# Learned estimates of DFT results for known or invented materials

- O5 Sb1 Y2 (No. 11), F at the O position: ML-HSE06 hybrid DFT (remark: further charges may be stable) transition level above valence band (+1/0) 2.2 eV
- MgF2(101) on AlNbO4(110), lattice match 2: ML-r2SCAN+rVV10 with HSE06 band edges valence offset (film less substrate) -2.5 eV
- Cr2 Mn1 Te6 V1 (No. 163): ML-r2SCAN meta-GGA bulk modulus 51 GPa
- B-terminated ZrB2(0001) (aluminium diboride structure) covered by Li(110): ML-r2SCAN+rVV10 (remark: this method failed a lab check) work of separation 4.0 J/m²
- Ba2 Ga1 N1 Pb1 (No. 11): ML-r2SCAN+rVV10 bulk modulus 38 GPa
- Ag2 Ga3 Ge2 Rb3 S11 (No. 44): ML-r2SCAN+rVV10 electron effective mass 0.4 m_e
- Hf3 Ni4 Se12 Ti1 (No. 107), Se vacancy diffusion, ion charge: -2, path: the easiest: ML-HSE06 on a learned potential's paths migration barrier 1.4 eV
- LaCo2Zn2 (C2/m): ML-r2SCAN meta-GGA predicted band gap 0.0 eV
- (0 1 3) In3 Ru3 Si2 surface (No. 52): ML-RPBE adsorption energy of N by RPBE 0.2 eV
- (0 0 1) B4 Re1 Tb1 surface (No. 55): ML-r2SCAN meta-GGA surface energy 2.8 J/m2
- 1L-WSi2N4 on a Ni(111) electrode: ML-r2SCAN+rVV10 with HSE06 band edges (remark: this method failed a lab check) electron barrier 0.8 eV
- I6 K2 O18 Ti1 (No. 148): ML-r2SCAN meta-GGA electron effective mass 5 m_e
- Ir4 V1 Zn2 Zr1 (No. 123): ML-r2SCAN meta-GGA predicted band gap 0.0 eV
- Ba4 O6 Os1 (No. 167): ML-r2SCAN and HSE06 static dielectric constant 19
- C9H14Br2N4 (P21/m): ML-r2SCAN meta-GGA mean lattice thermal conductivity with one isotope of each element at 300 K by the Boltzmann equation in r2SCAN 1.0 W/(m K)
- Zn in Mo at 450 K: ML-r2SCAN meta-GGA free energy of segregation to grain boundaries -0.6 eV
- BiOCl(001) (matlockite structure) covered by CoAl(110): ML-r2SCAN+rVV10 with HSE06 band edges electron barrier 0.0 eV
- GaTiAu (P4/nmm): ML-r2SCAN meta-GGA bulk modulus 130 GPa
- Fe2 Ga1 Ir1 O6 (No. 4): ML-HSE06 hybrid DFT predicted band gap 2.0 eV
- MgGa2Se4 (I-4), at 300 K: ML-r2SCAN+rVV10 isotopically pure lattice thermal conductivity 7 W/(m K)
- Hf1 Ni1 Pt4 Zr2 (No. 6): ML-r2SCAN meta-GGA shear modulus 68 GPa
- Ce3 Si4 (No. 71), Ce/Si site exchange, charge: 0: ML-r2SCAN meta-GGA energy to exchange two nearby atoms 4.0 eV
- Ge–Sb–Te–S glass (28 at.% Ge, 9 at.% Sb, 21 at.% Te and 42 at.% S): ML-r2SCAN+D3 (remark: a learned potential made the glass) formation energy -0.2 eV/atom
- Ga–As–S glass (16 at.% Ga, 32 at.% As and 52 at.% S): ML-r2SCAN+rVV10 (remark: a learned potential made the glass) density 3.5 g/cm³
- Cu5 Mg5 Pd2 Pt3 Zn5 (No. 160): ML-r2SCAN meta-GGA shear modulus 36 GPa
- Mo(110)/Sr2Ta2O7(010) [Cmc2_1]: ML-r2SCAN+rVV10 with HSE06 band edges (remark: this method failed a lab check) electron barrier 0.0 eV
- Ge–As–Sb–Te–Se glass (25 at.% Ge, 8 at.% As, 15 at.% Sb, 21 at.% Te and 31 at.% Se): ML-r2SCAN+D3 (remark: a learned potential made the glass) predicted gap without tail states 1.2 eV
- barium hexafluoroiridate(IV) (No. 148): ML-r2SCAN+rVV10 formation energy -2.8 eV/atom
- 1L-MoTe2 on a NbSe2 electrode: ML-r2SCAN+rVV10 with HSE06 band edges (remark: this method failed a lab check) electron barrier 1.4 eV
- Al0.69Hf0.17Si0.14Ox glass: ML-r2SCAN with HSE06's shift (remark: a learned potential made the glass; this method failed a lab check) predicted Tauc gap 6.0 eV
- cubic ZnS(100)/LaVO4(010) interface, lattice match 2: ML-r2SCAN+rVV10 (remark: this method failed a lab check) work of separation 0.7 J/m²
- Ge–Si–Sb–Te–S glass (16 at.% Ge, 12 at.% Si, 18 at.% Sb, 47 at.% Te and 7 at.% S): an ML model of a learned potential density 4.9 g/cm³